Q: What does ML-r²SCAN give for Ho3Cd8Sb2As2Ir2 (P3m1)?
A: The incompressibility is 79 GPa.

Task: estimate the ML-r2SCAN+rVV10 result for C8Li7BrO (Cc).
Answer: incompressibility 50.0 GPa